Properties predicted by machine learning (not first-principles results):

Calculations on CaGa2P2 in P2/m with ML-r2SCAN+rVV10 yield a lattice contribution to the thermal conductivity at 300 K (directional average, single isotope per element, r2SCAN + BTE) of 7.9 W/(m K).